Note: every value here is a machine-learned estimate of the named method's result; none was calculated or measured. Some random noise has been added.

The relaxed separation work (lower of the values for leaving the impurity on the film or on the substrate) for Al(111) in contact with HfO2(101) (tetragonal zirconia structure) across an interface containing carbon at 0.86 monolayer coverage (remark: not checked against measurements), according to ML-r²SCAN, is about 1.6 J/m^2.
Note that the ML-r²SCAN interface segregation energy for the Pt/Si(110) heterointerface hosting a single carbon atom replacing Si (remark: an idealized interface) is -1.26 eV.
The pair binding energy for neutral defects (isolated defects minus complex) for the (N_i–H_i) defect complex in m-HfO2, according to ML-HSE, is about 4.0 eV.
For the Tl/Si(001) heterointerface hosting a single gold interstitial (remark: an idealized interface), the minimum segregation energy (interface minus semiconductor interior, at the most favourable site) expected from ML-r²SCAN is about -2.7 eV.
In the ML-r²SCAN description of a substitutional germanium atom at the interface between ScPd3 and Si(111) (remark: an idealized interface), the segregation energy (energy change on moving the dopant from inside the semiconductor to its most stable interface site) is about -0.43 eV.
Note on scandium at an interstitial site at the plane of contact between Gd5Si3 and Si(111) (remark: an idealized interface): interface segregation energy (lowest-energy interface site minus semiconductor bulk site) with ML-r²SCAN is -2.05 eV.
The ML-r²SCAN number for the dopant segregation energy (positive if the dopant prefers the semiconductor interior to every interface site) of magnesium on the Ge sublattice in the interfacial region of Sn/Ge(111) (remark: an idealized interface) is -0.85 eV.
The predicted pairing energy (neutral pair from neutral constituents, positive if bound) for a vacancy of Ti next to interstitial Cu in anatase TiO2 (I41/amd), using ML-HSE, is about 4.8 eV.
We report the ML-r²SCAN dopant segregation energy for tellurium on a host lattice site where FeCo2Si meets Si(110) (remark: an idealized interface) as -2.0 eV.
The value we adopt for the ML-HSE binding energy (energy released when two neutral defects form a neutral pair) of antimony substituting for S with nickel occupying one W site as its nearest neighbour in WS2 monolayer is about 1.43 eV.
The ML-HSE value of the pairing energy (neutral pair from neutral constituents, energy cost of separating the pair) for the Ag_{Ge}-Be_{Ge} associate in diamond-cubic germanium (Fd-3m) is 0.6 eV.
